Machine-learning estimates, not calculations

Compound & Method & Remark & Work of separation [J/m²] \\
\hline
P4/mcc tantalum tetratelluride (100)/R-3m SrNiF6(10-10) & ML-predicted r²SCAN+rVV10 & this method failed a lab check: work of separation & 0.58 \\
I4/m Ti5Se4(110)/Cmcm hafnium disilicide (021) & ML-predicted r²SCAN+rVV10 & - & 1.1 \\
Pm-3m ScPt(110)/R-3m KErTe2(10-11) & ML-predicted r²SCAN+rVV10 & this method failed a lab check: work of separation & 0.81 \\
P63/mmc osmium(0001)/I4/mmm Th2N2Te(101) & ML-predicted r²SCAN+rVV10 & this method failed a lab check: work of separation & 1.58 \\
I4/mmm NbPd3(001)/I41/a barium tungstate (001) & ML-predicted r²SCAN+rVV10 & this method failed a lab check: work of separation & 1.91 \\
F-43m copper(I) iodide (100)/Pnma yttrium fluoride (010) & ML-predicted r²SCAN+rVV10 & - & 0.23 \\
Fm-3m copper(111)/P42/mnm cobalt(II) fluoride (100) & ML-predicted r²SCAN+rVV10 & this method failed a lab check: work of separation & 0.71 \\
Pbcn divanadium carbide (110)/Fd-3m MgCu2(100) & ML-predicted r²SCAN+rVV10 & - & 3.67 \\